Ti2BiAu3 (Cmmm); ML-DFT-r2SCAN (remark: without LO-TO splitting); highest phonon wavenumber at q = 0 (without LO–TO splitting) 209 cm-1
TaLi7S6 (R3, no. 146); ML-DFT-r2SCAN (remark: without LO-TO splitting); highest phonon wavenumber at q = 0 (without LO–TO splitting) 480 cm-1
Ga2BeSiN4 (I-42m, no. 121); ML-HSEsol (remark: without LO-TO splitting); highest phonon wavenumber at q = 0 (without LO–TO splitting) 858 cm-1
HfCuGa (P63mc); ML-DFT-r2SCAN (remark: without LO-TO splitting); highest phonon wavenumber at q = 0 (without LO–TO splitting) 251 cm-1
CsCa2GeO4F (I4/mcm); ML-DFT-r2SCAN (remark: without LO-TO splitting); highest phonon wavenumber at q = 0 (without LO–TO splitting) 761 cm-1
RuSr2K3O6 (C2/m, no. 12); ML-DFT-r2SCAN (remark: without LO-TO splitting); highest phonon wavenumber at q = 0 (without LO–TO splitting) 582 cm-1
Ag3RbSeS (C2/m, no. 12); ML-DFT-r2SCAN (remark: without LO-TO splitting); highest phonon wavenumber at q = 0 (without LO–TO splitting) 255 cm-1
Si2SnSb6S3N12 (Cm); ML-r2SCAN+U (remark: without LO-TO splitting); highest phonon wavenumber at q = 0 (without LO–TO splitting) 1183 cm-1
In2Al2Mg5Te11 (R3, no. 146); ML-HSEsol (remark: without LO-TO splitting); highest phonon wavenumber at q = 0 (without LO–TO splitting) 335 cm-1
Rh2LaSi2 (I4/mmm, no. 139); ML-DFT-r2SCAN (remark: without LO-TO splitting); highest phonon wavenumber at q = 0 (without LO–TO splitting) 363 cm-1
B6Te2Se4O3 (Pnma, no. 62); ML-r2SCAN+rVV10 (remark: without LO-TO splitting); highest phonon wavenumber at q = 0 (without LO–TO splitting) 1513 cm-1
Cd6Zn2Be12Te5S15 (Cmc21, no. 36); ML-DFT-r2SCAN (remark: without LO-TO splitting); highest phonon wavenumber at q = 0 (without LO–TO splitting) 629 cm-1
PbCaO2 (P63mc, no. 186); ML-DFT-r2SCAN (remark: without LO-TO splitting); highest phonon wavenumber at q = 0 (without LO–TO splitting) 550 cm-1
Be6GeO8 (P-42m); ML-r2SCANh (remark: without LO-TO splitting); highest phonon wavenumber at q = 0 (without LO–TO splitting) 953 cm-1
TaFrB2O6 (Pmn21, no. 31); ML-DFT-r2SCAN (remark: without LO-TO splitting); highest phonon wavenumber at q = 0 (without LO–TO splitting) 1514 cm-1
Pb3TeSe2 (P-3m1, no. 164); ML-DFT-r2SCAN (remark: without LO-TO splitting); highest phonon wavenumber at q = 0 (without LO–TO splitting) 131 cm-1
W2Ag2Ti3SeO16 (P-6m2, no. 187); ML-DFT-r2SCAN (remark: without LO-TO splitting); highest phonon wavenumber at q = 0 (without LO–TO splitting) 926 cm-1
CoVTlCO6 (R-3m, no. 166); ML-r2SCAN+U (remark: without LO-TO splitting); highest phonon wavenumber at q = 0 (without LO–TO splitting) 1415 cm-1
Zr2Ca3O7 (Imm2, no. 44); ML-DFT-r2SCAN (remark: without LO-TO splitting); highest phonon wavenumber at q = 0 (without LO–TO splitting) 739 cm-1
Mn2TaO7P (Cm, no. 8); ML-r2SCAN+U (remark: without LO-TO splitting); highest phonon wavenumber at q = 0 (without LO–TO splitting) 1078 cm-1
AlRuTi2 (P4/mmm, no. 123); ML-r2SCAN+rVV10 (remark: without LO-TO splitting); highest phonon wavenumber at q = 0 (without LO–TO splitting) 346 cm-1
Mg9Zn2 (P21/c, no. 14); ML-DFT-r2SCAN (remark: without LO-TO splitting); highest phonon wavenumber at q = 0 (without LO–TO splitting) 291 cm-1
SmNaSe2 (R-3m, no. 166); ML-DFT-r2SCAN (remark: without LO-TO splitting); highest phonon wavenumber at q = 0 (without LO–TO splitting) 189 cm-1
ZnAuPdMg (F-43m, no. 216); ML-DFT-r2SCAN (remark: without LO-TO splitting); highest phonon wavenumber at q = 0 (without LO–TO splitting) 226 cm-1
HgTi2N (P63/mmc, no. 194); ML-DFT-r2SCAN (remark: without LO-TO splitting); highest phonon wavenumber at q = 0 (without LO–TO splitting) 574 cm-1
Cu5Pd6Ge (Immm, no. 71); ML-DFT-r2SCAN (remark: without LO-TO splitting); highest phonon wavenumber at q = 0 (without LO–TO splitting) 244 cm-1
TaSr2SbO6 (I4/mmm, no. 139); ML-r2SCAN+U (remark: without LO-TO splitting); highest phonon wavenumber at q = 0 (without LO–TO splitting) 812 cm-1
CrInS3 (Pnma, no. 62); ML-DFT-r2SCAN (remark: without LO-TO splitting); highest phonon wavenumber at q = 0 (without LO–TO splitting) 373 cm-1
GaLiBr4 (P21/c, no. 14); ML-r2SCAN+rVV10 (remark: without LO-TO splitting); highest phonon wavenumber at q = 0 (without LO–TO splitting) 320 cm-1
RbSbS2 (R-3m, no. 166); ML-r2SCAN+rVV10 (remark: without LO-TO splitting); highest phonon wavenumber at q = 0 (without LO–TO splitting) 266 cm-1
TeO5S (P21/c, no. 14); ML-r2SCAN+D4 (remark: without LO-TO splitting); highest phonon wavenumber at q = 0 (without LO–TO splitting) 1241 cm-1
CdCs2GeSe4 (C2/c, no. 15); ML-DFT-r2SCAN (remark: without LO-TO splitting); highest phonon wavenumber at q = 0 (without LO–TO splitting) 293 cm-1